tetragonal ZrSiSe(001)/monoclinic HfO$_{2}$(111) Schottky contact / ML-r2SCAN+rVV10 with HSE06 band edges (remark: this method failed a lab check) / φ$_{Bn}$ 2.4 eV
ThGe2 [P-6m2] / ML-r2SCAN / electrical resistivity at 300 K 43 μΩ-cm
amorphous Co$_{0.72}$Ni$_{0.13}$Si$_{0.15}$ / ML-r2SCAN (remark: a learned potential made the glass) / mass per unit volume 8.2 g/cm³
SrLaAuS$_{3}$ [No. 63] / ML-r2SCAN / effective mass (holes) 1.2 mₑ
amorphous Si$_{0.52}$Zn$_{0.27}$P$_{0.21}$O$_{1.835}$ / ML-r2SCAN+rVV10 (remark: a learned potential made the glass) / E-modulus 57 GPa
body-centered cubic Ta(110)/hexagonal GaN(0001)A Schottky contact, coincidence cell 2 / ML-r2SCAN+rVV10 with HSE06 band edges (remark: this method failed a lab check) / φ$_{Bn}$ 1.2 eV
Sr$_{0.5}$Pb$_{0.5}$SnO$_{3}$/Sr$_{0.5}$Pb$_{0.5}$ZrO$_{3}$ on PbTiO$_{3}$(001) / an ML model of a dielectric-dependent hybrid + spin-orbit coupling (remark: this method failed a lab check) / hole barrier from Sr$_{0.5}$Pb$_{0.5}$SnO$_{3}$ into Sr$_{0.5}$Pb$_{0.5}$ZrO$_{3}$ -0.4 eV
Pd(111)–monolayer ZrS$_{2}$ interface / ML-r2SCAN+rVV10 with HSE06 band edges (remark: this method failed a lab check) / φ$_{Bn}$ 0.6 eV
SrMoON$_{2}$ [No. 1], Ho-for-Sr substitution ($\mathrm{Ho_{Sr}}$) / ML-r2SCAN with HSE06 band edges (remark: further charges may be stable; 4f levels left out) / transition level ε(0/+) measured from the VBM 1.5 eV
Y$_{6}$HfTi$_{2}$Fe$_{4}$Sn$_{2}$ [No. 12] / ML-r2SCAN / shear modulus G 37 GPa
GaAs/GaAs0.375P0.625 on GaP(001) / ML-HSE06 + spin-orbit coupling (remark: this method failed a lab check) / electron barrier from GaAs into GaAs$_{0.375}$P$_{0.625}$ 0.1 eV
Ag(001) on Ta-ended TaB2(0001) (aluminium diboride structure) / ML-r2SCAN+rVV10 (remark: this method failed a lab check) / work of separation W$_{sep}$ 3.2 J/m^2
CaZnGa(103) [No. 99] / ML-r2SCAN / E$_{vac}$ − E$_{F}$ 3.4 eV
SrTm2Te4 [Pnma] / ML-r2SCAN+rVV10 / average electron effective mass 0.4 mₑ
K$_{2}$AgH$_{3}$ [No. 64] / ML-HSE06 / estimated bandgap energy 3.6 eV
cubic LiBr(100) grown on trigonal SiO$_{2}$(10-10) / ML-r2SCAN+rVV10 (remark: this method failed a lab check) / work of separation W$_{sep}$ 1.3 J/m^2